Estimated by a model fitted to DFT

Cl on C's site next to interstitial vanadium (V, which isn't a vacancy) in 4H-SiC (P63mc) was studied in estimated DFT-HSE06 (remark: shallow levels aren't counted), where its ε(4+/5+) − E_v equals 0.38 eV.